These calculated values have been blurred a little, so none is exact

| compound | symmetry | system | method | remark | result |
|---|---|---|---|---|---|
| α-quartz SiO2 | - | P_Si substitutional defect in the first coordination shell of B at a site normally held by Si | approximate HSE06 | - | binding energy (positive if they attract) (B_Si(-1) + P_Si(+1) → B_Si–P_Si(0)) 1.07 eV |
| polar orthorhombic HfO2 | - | C_O-C_O complex | approximate HSE06 | the host may rearrange around C_O–C_O(+8); C_O–C_O(+8) may not be converged; the host may rearrange around C_O(+4); a level of C_O–C_O may be missing | complex binding energy for total charge +8 -1.92 eV |
| 4H-SiC | - | one B atom in place of a host C atom directly beside the O_C substitutional defect | approximate HSE06 | - | Fermi-level-dependent binding energy at the valence band's top 0.44 eV |
| cubic Y2O3 | Ia-3 | V_O-H_i pair | approximate HSE06 | - | binding energy (positive if they attract) (v_O(-1) + H_i(-1) → v_O–H_i(-2)) -0.02 eV |